# Surrogate-model predictions

Crystal & Symmetry & Functional & Spin polarisation of the current [%] \\
\hline
RhNiPtSi & I-4m2 & ML-r2SCAN & 36 \\
Sc$_3$Ni$_2$Sb$_2$Rh$_9$ & Pmm2 & ML-r2SCAN & 15 \\
Cu3MnAl3 & C2/m & ML-r2SCAN & 36 \\
CrNiAu$_{14}$ & Amm2 & ML-r2SCAN & 10 \\
Zr$_2$NiZn$_3$ & P6$_3$/mmc & ML-r2SCAN & 3 \\
Rb$_2$Bi$_2$Os$_4$O$_{27}$F & P$\bar{1}$ & ML-r2SCAN+rVV10 & 75 \\
CaSc$_8$MnCu$_{11}$Ni$_3$ & R3 & ML-r2SCAN & -1 \\
Sc$_6$Mn$_2$Cd & Immm & ML-r2SCAN & 18 \\
TiTa$_2$Cr & P4/mmm & ML-r2SCAN & 5 \\
ZrFe20Ni10Pd5 & P-6m2 & ML-r2SCAN & 72 \\
Fe$_4$Ru$_3$ & I4/mmm & ML-r2SCAN & 13 \\
In$_6$Ni$_{24}$IrPd & C2/m & ML-r2SCAN & 51 \\
Ti$_3$Mn$_9$In$_2$Ge$_4$ & P$\bar{6}$m2 & ML-r2SCAN & 30 \\
Y$_3$IrAg & Cmcm & ML-r2SCAN & 5 \\
Cr$_{15}$Ga$_4$ReIr$_{24}$ & P4/mmm & ML-r2SCAN & 7 \\
VAgAu$_2$ & P4/mmm & ML-r2SCAN & 2 \\
MnFe$_2$Al$_5$ & P4/mmm & ML-r2SCAN & 20 \\
Sr$_3$La$_9$NiPt$_3$ & Fm$\bar{3}$m & ML-r2SCAN & -3 \\
Mg3FeRu4 & P4/mmm & ML-r2SCAN & 7 \\
NiRh$_2$Ag$_5$ & I4/mmm & ML-r2SCAN & 36 \\
Y$_4$Cu$_3$Al & Pmm2 & ML-r2SCAN & -1 \\
Zr$_3$CrRh$_8$ & R3m & ML-r2SCAN & -11 \\
EuRhLa₂ & #63 & ML-r2SCAN & -21 \\
Cu$_3$Fe$_2$Hf & P4/mmm & ML-r2SCAN & 29 \\
Zr$_2$Mo$_3$Fe & C2/m & ML-r2SCAN & -2 \\
NaCr2(V2O7)2 & I-4m2 & ML-r2SCAN & 99 \\
K$_4$BaNp$_3$Te$_8$ & R$\bar{3}$m & ML-r2SCAN+rVV10 & 100 \\
In$_4$ZrNp$_3$S$_8$ & R$\bar{3}$m & ML-r2SCAN+rVV10 & 13 \\
Ac3MnN5 & I4/mcm & ML-r2SCAN & 100 \\
ordered CuTe$_{0.5}$S$_{1.5}$ & P$\bar{4}$3m & ML-r2SCAN+rVV10 & 2 \\
ScFeB4 & Pbam & ML-r2SCAN & 11 \\
AlCuNi2Pt2Au2 & P-3m1 & ML-r2SCAN & 37 \\